ML-DFT (r2SCAN) gives HoHO (F-43m) a clamped-ion dielectric permittivity ε(∞) of 4.39.

ML-DFT (r2SCAN) gives Ge2SiO6 (P4_2/mnm) a high-frequency dielectric constant ε_∞ (r2SCAN) of 3.74.

ML-hybrid DFT (HSE06) gives Ag2LuO4 (C2/c) a clamped-ion dielectric permittivity ε(∞) of 7.02.

ML-hybrid DFT (HSE06) gives KNa2Ni2O4 (P21/c) a clamped-ion dielectric permittivity ε(∞) of 3.63.